Q: What does ML-HSE06+SOC give for the CdS/Hg0.125Cd0.875S0.4375Se0.5625 heterojunction on GaP0.25Sb0.75(001) (remark: this method failed a lab check)?
A: The valence band discontinuity ΔEv (positive if higher in CdS) is -0.43 eV.

Task: estimate the ML-DFT (r2SCAN) result for NaSrF3 (Cmcm, orthorhombic).
Answer: incompressibility 55 GPa

Q: What does ML-hybrid DFT (HSE06) give for Sr6Ca5O15 (R32)?
A: The predicted energy band gap is 4.39 eV.

Q: What does an ML model of a learned potential give for amorphous Ge23As15Sb15Se24S23?
A: The density is 4.29 g/cm3.